Estimates from a network trained on simulations for known or invented materials:

With ML-r²SCAN+rVV10, we obtain for P42/mnm Ti2N(110) on P6/mmm YSi2(10-10) (remark: this method failed a lab check) a separation work of 3.92 J/m^2. Calculations on the TiO<sub>2</sub>(101) (I4<sub>1</sub>/amd)/NiB(010) (Cmcm) interface with ML-r²SCAN+rVV10 (remark: this method failed a lab check) yield a separation work of 0.86 J/m^2. With ML-r²SCAN+rVV10, we obtain for the Ac<sub>2</sub>O<sub>3</sub>(0001) (P-3m1)/BaAl<sub>2</sub>O<sub>4</sub>(0001) (P6<sub>3</sub>22) interface (remark: this method failed a lab check) a separation work of 1.98 J/m^2. Calculations on the Bi<sub>2</sub>GeTe<sub>4</sub>(0001) (R-3m)/Ge(111) (Fd-3m) interface with ML-r²SCAN+rVV10 (remark: this method failed a lab check) yield a separation work of 0.74 J/m^2. With ML-r²SCAN+rVV10, we obtain for R-3m Sb(0001) on P63/mmc Ti(0001) (remark: this method failed a lab check) a separation work of 2.08 J/m^2. With ML-r²SCAN+rVV10, we obtain for the ScAl<sub>3</sub>C<sub>3</sub>(0001) (P6<sub>3</sub>/mmc)/SnO<sub>2</sub>(110) (P4<sub>2</sub>/mnm) interface (remark: this method failed a lab check) a separation work of 2.22 J/m^2. Calculations on P63/mmc SrCuAs(10-10) on I-42d CuGaTe2(110) with ML-r²SCAN+rVV10 (remark: this method failed a lab check) yield a separation work of 0.78 J/m^2. With ML-r²SCAN+rVV10, we obtain for the SiO<sub>2</sub>(10-10) (P3<sub>2</sub>21)/NaI(100) (Fm-3m) interface (remark: this method failed a lab check) a separation work of 0.99 J/m^2. With ML-r²SCAN+rVV10, we obtain for I4/mmm TiAl3(112) on R-3c GaF3(10-14) (remark: this method failed a lab check) a separation work of 1.71 J/m^2. With ML-r²SCAN+rVV10, we obtain for the Sn(100) (I4<sub>1</sub>/amd)/CdF<sub>2</sub>(110) (Fm-3m) interface (remark: this method failed a lab check) a separation work of 0.66 J/m^2. With ML-r²SCAN+rVV10, we obtain for the BaTe(100) (Fm-3m)/CuInTe<sub>2</sub>(001) (I-42d) interface (remark: this method failed a lab check) a separation work of 0.40 J/m^2. With ML-r²SCAN+rVV10, we obtain for the LiPb(11-20) (R-3m)/YOF(0001) (R-3m) interface (remark: this method failed a lab check) a separation work of 0.45 J/m^2. Calculations on P-6m2 TaN(11-20) on P63/mmc La(0001) with ML-r²SCAN+rVV10 (remark: this method failed a lab check) yield a separation work of 3.23 J/m^2. Calculations on the RbI(100) (Fm-3m)/HgI<sub>2</sub>(001) (P4<sub>2</sub>/nmc) interface with ML-r²SCAN+rVV10 (remark: this method failed a lab check) yield a separation work of 0.18 J/m^2. With ML-r²SCAN+rVV10, we obtain for Fm-3m LaTe(100) on P4mm BaTiO3(100) (remark: this method failed a lab check) a separation work of 1.51 J/m^2. With ML-r²SCAN+rVV10, we obtain for the YH<sub>2</sub>(111) (Fm-3m)/SnWO<sub>4</sub>(010) (Pnna) interface (remark: this method failed a lab check) a separation work of 0.95 J/m^2.